Learned estimates of DFT results (not simulated directly):

ML-r2SCAN+rVV10 predicts that SnMoSe5 in Pca21 has a predicted energy band gap of 0.46 eV.
ML-r2SCAN0 gives RuNaKF6 in Pmc21 a predicted energy band gap of 3.71 eV.
ML-DFT (r2SCAN) predicts that the (001) K2Te2O7 surface in C2/m has an E_vac − E_VBM of 6.34 eV.
ML-G0W0 with spin-orbit coupling predicts that Li8Ag31CuF40 in P1 has a predicted energy band gap of 1.54 eV.
ML-r2SCAN+rVV10 gives amorphous Si81Al19 oxynitride with 60% N (remark: a learned potential made the glass) a formation energy per atom of -1.78 eV/atom.
ML-DFT (r2SCAN) predicts that Bi dissolved in Cu at 750 K has a Gibbs free energy of grain boundary segregation of -1.02 eV.
an ML model of the study of adsorption in HSE06 (starting from r2SCAN's structures) predicts that the (110) CdGa2Sc surface in Fm-3m has an adsorption energy E_ads of CO calculated with the HSE06 hybrid functional of -1.10 eV.
an ML model of a learned potential gives Ge26Sb18Te50S6 glass a specific mass of 5.53 g/cc.
ML-hybrid DFT (HSE06) predicts that SnCs12Ge2Te12 in P-43m has an optical permittivity ε_opt of 4.19.
ML-r2SCAN, without spin-orbit coupling, averaged at 300 K, over all directions predicts that GaMgLaTe3 in Immm has a direction-averaged hole mass of 0.43 m_0.
ML-r2SCAN with HSE06's shift gives Al0.9Si0.1O0.979N0.381 glass (remark: a learned potential made the glass; this method failed a lab check) a predicted Tauc optical gap of 4.80 eV.
ML-r2SCAN+rVV10 predicts that GaAuZnS3 in P1 has an isotopically pure average lattice thermal conductivity at 300 K (r2SCAN, BTE) of 1.18 W m⁻¹ K⁻¹.
ML-r2SCAN+rVV10 predicts that Ge7As41Se52 glass (remark: a learned potential made the glass) has an elastic modulus of 16.1 GPa.
ML-r2SCAN+rVV10 gives the interface between CuAu(101) and WSi2(001) (remark: this method failed a lab check) an interfacial cleavage energy of 2.83 J m-2.
ML-DFT (r2SCAN) predicts that the interface between PdSn and AlAs(001) has an energy per unit interface area of 0.91 J m-2.
ML-r2SCAN+rVV10 gives Cu5Ag6P5Pb4Se20 in Fm-3 (at a temperature of 300 K) an isotopically pure lattice thermal conductivity of 0.297 W m⁻¹ K⁻¹.